{"formula": "RuSb on CdSe(10-10)", "xc": "ML-r2SCAN with HSE06 band edges", "remark": "this method failed a lab check", "electron barrier [eV]": 0.14}
{"formula": "TiGa3 on 6H-SiC(000-1)", "xc": "ML-r2SCAN with HSE06 band edges", "remark": "this method failed a lab check", "electron barrier [eV]": 1.32}
{"formula": "Ni2In3/CdSe(000-1) contact", "xc": "ML-r2SCAN with HSE06 band edges", "remark": "this method failed a lab check", "electron barrier [eV]": 0.07}
{"formula": "Rh2Si/α-Ga2O3(0001) contact", "xc": "ML-r2SCAN with HSE06 band edges", "remark": "this method failed a lab check", "electron barrier [eV]": 1.00}